Task: estimate the ML-r²SCAN+rVV10 and r²SCAN result for CaLaPTe (R3m).
Answer: mean longitudinal polar phonon 30.6 meV

Task: estimate the ML-r2SCAN result for Ti2Nb14Pd12W3 (Pmm2).
Answer: interband ε2 (0.5 eV) 118

Task: estimate the ML-r2SCAN result for La3In7Sn4 (C2/m, no. 12).
Answer: resistivity times mean free path along worst axis 33.3 ×10⁻¹⁶ Ω m²

Task: estimate the ML-r2SCAN result for SmCuSi (P63/mmc, no. 194).
Answer: mean interband ε2 from 800 to 2500 nm 30.3

Q: What does ML-r2SCAN give for MgF2 (magnesium fluoride) (Fm-3m, no. 225)?
A: The vibrational free energy (1000 K) is -215 meV/atom.

Q: What does ML-r2SCAN give for Nd5Er9Nb2Pt6 (R-3, no. 148)?
A: The interband ε2 (1 eV) is 38.0.

Task: estimate the ML-r2SCAN result for Ba12CaMoRhAu8 (R3m, no. 160).
Answer: universal anisotropy index 0.32

Q: What does ML-r2SCAN give for Nd2V2Cl (P63/mmc, no. 194) (remark: 4f moments left out)?
A: The magnetisation is 0.005 T.

Q: What does ML-r²SCAN+rVV10 give for melt-quenched amorphous Co-H-Si (30 at.% H and 25 at.% Si, balance Co, 2.272 g/cm3) (remark: a learned potential made the glass; the potential biases the coordination)?
A: The mean coordination is 7.3.

Q: What does ML-r²SCAN with spin–orbit coupling give for Cu2MgSnTe4 (I-42m, no. 121)?
A: The conduction spin splitting is 7.2 meV.

Task: estimate the ML-r²SCAN+rVV10 and r²SCAN result for In3Ir5S12 (Cc, no. 9).
Answer: largest thickness coupling k2 0.27 %

Task: estimate the ML-r²SCAN+U result for Li2CrF6 (P42/mnm, no. 136).
Answer: mean field temperature 6.0 K

Q: What does ML-r2SCAN give for MnCo2CuInC (Cm, no. 8)?
A: The net magnetic moment is 0.001 μB per atom.

Task: estimate the ML-r2SCAN result for YMg2C5O12 (Pnc2) (at 300 K).
Answer: median speed (heat carriers) 3.14 km/s

Q: What does ML-r2SCAN give for La8NiIr5 (I-4)?
A: The interband ε2 (3 eV) is 17.8.

Task: estimate the ML-r²SCAN+rVV10 result for Mn2ZrTe4 (C2/m, no. 12).
Answer: isochoric specific heat at 298 K 0.238 J/(g K)

Q: What does ML-r²SCAN+rVV10 give for YIrAu (P-62m, no. 189)?
A: The size of the spin polarisation at Fermi level is 3.3 %.

Task: estimate the ML-r²SCAN+rVV10 result for Sc5SnH4 (I4/m, no. 87).
Answer: interband ε2 (1.25 eV) 15.6

Task: estimate the ML-r2SCAN result for AuNi5 (Cm, no. 8).
Answer: resistivity times mean free path along best axis 6.9 ×10⁻¹⁶ Ω m²

Task: estimate the ML-HSE06 result for Ag3LiH4 (R-3c).
Answer: predicted least direct gap 2.39 eV

Q: What does ML-r²SCAN+U shifted to the HSE06 gap give for CaUF6 (P42/mcm)?
A: The refractive index at 589 nm (across c) is 1.47.

Task: estimate the ML-r²SCAN+rVV10 shifted to the HSE06 gap result for C4H14Br4N2Pd (P21/c, no. 14).
Answer: predicted onset above band gap 0.071 eV

Q: What does ML-r2SCAN give for Mn3Rh4Zn (P2/m, no. 10)?
A: The interband ε2 (0.75 eV) is 52.

Q: What does ML-r²SCAN+rVV10 give for K5Cr2Fe3Te5Se5 (Cc, no. 9)?
A: The magnetisation is 0.004 T.